Estimates from a network trained on simulations for known or invented materials:

| Compound | Method | Remark | n-type barrier height [eV] |
|---|---|---|---|
| MoB/AlGaAs<sub>2</sub>(110) Schottky junction | ML-r2SCAN with HSE06 band edges | this method failed a lab check | 0.7 |